Predictions of a model fitted to DFT for real and hypothetical materials (not calculations):

With ML-hybrid DFT (HSE06), we obtain for Na2PbRh2O6 [#12] a predicted least direct gap with spin-orbit coupling of 2.6 eV.

With ML-r2SCAN+rVV10, we obtain for YErGe2 [R-3m] a volume of 23 Å³ per atom.

With ML-r2SCAN+rVV10 shifted to the HSE06 gap, we obtain for PH23C20N3O5 [#2] a refractive index at long wavelengths of 1.8.

Calculations on Y2GaAl3 [#65] with ML-DFT (r2SCAN) yield a reflectance (633 nm) of 60 %.

With ML-r2SCAN+rVV10, we obtain for AgTa2Se4 [#63] a states at Fermi level of 0.35 per eV per atom.

With ML-DFT (r2SCAN), we obtain for ScTa2Zn2Ru10 [#189] an interband ε2 (1 eV) of 62.

With ML-DFT (r2SCAN), we obtain for MnFeCo2Ni2Rh4 [Amm2] a magnetisation of 1.50 T.

Calculations on ZrScCo6 [#139] with ML-DFT (r2SCAN) yield a spin polarisation at Fermi level of -56 %.